CaCd<sub>2</sub>P<sub>2</sub>(10-11) (P-3m1) contacted by PrPt<sub>2</sub>(100) (Fd-3m) by ML-r2SCAN+rVV10 with HSE06 band edges (remark: this method failed a lab check; 4f levels left out) -> Schottky barrier height for electrons 0.66 eV
Al<sub>0.5</sub>Ga<sub>0.5</sub>As/Al<sub>0.9375</sub>Ga<sub>0.0625</sub>As heterojunction on GaAs(001) by ML-HSE06 + spin-orbit coupling (remark: this method failed a lab check) -> VBM of the first layer relative to the second layer 0.26 eV
Cs<sub>3</sub>AgS<sub>2</sub> (R-3c, No. 167) by ML-r2SCAN+rVV10 -> effective hole mass 4.5 m_e
AgNbO<sub>3</sub>/LaAl<sub>0.25</sub>Sc<sub>0.75</sub>O<sub>3</sub> heterojunction on SrHfO<sub>3</sub>(001) by an ML model of a dielectric-dependent hybrid + spin-orbit coupling (remark: this method failed a lab check) -> VBM of the first layer relative to the second layer 0.84 eV
Sr<sub>4</sub>Mg<sub>2</sub>LaAgHf<sub>8</sub>O<sub>24</sub> (Pm, No. 6) by ML-r²SCAN -> estimated band-gap energy 4.06 eV
CuTiSe (Pnma, No. 62) by ML-r2SCAN+rVV10 -> ΔH<sub>f</sub> -0.67 eV per atom
BaSrAuSb (F-43m, No. 216) by ML-optB86b-vdW -> estimated band-gap energy 0.63 eV
a-NbLuO<sub>x</sub> (Nb:Lu = 59:41) by ML-r2SCAN+rVV10 (remark: a learned potential made the glass) -> mass density 6.26 g/cm3
a-Ge–Sb–Te–Se (14 at.% Ge, 16 at.% Sb, 49 at.% Te and 21 at.% Se) by ML-r2SCAN with HSE06's shift (remark: a learned potential made the glass; this method failed a lab check) -> estimated E<sub>Tauc</sub> 0.81 eV
W<sub>2</sub>GeSn<sub>4</sub>(02-21) surface (R-3m, No. 166) by ML-r²SCAN -> specific surface energy 0.95 J m-2
Sc<sub>6</sub>Bi<sub>3</sub>Sb<sub>2</sub>Te(010) surface (Cm, No. 8) by ML-r²SCAN -> ΔE<sub>ads</sub>(OH) at the r²SCAN level -2.21 eV
NaN<sub>3</sub>(01-12) (R-3m) on a Si(100) (Fd-3m) substrate, coincidence cell 2 by ML-r2SCAN+rVV10 with HSE06 band edges -> VBM of the film relative to the substrate -2.96 eV
RbPt (Fm-3m, No. 225) by ML-GW (G0W0 from HSE06) -> estimated band-gap energy 1.85 eV
TiZn<sub>2</sub> in contact with InP(001) by ML-r2SCAN with HSE06 band edges (remark: this method failed a lab check) -> Schottky barrier height for electrons 0.28 eV
Lu<sub>2</sub>Mn<sub>5</sub>AlNiRh<sub>3</sub> (Fmm2, No. 42) by ML-r²SCAN -> bare plasma frequency ω<sub>pl</sub> 2.02 eV
C13H9BrN2O2 (P21), (001) surface, from the bulk band edges by ML-r2SCAN+rVV10 -> ionization potential (IP) 5.70 eV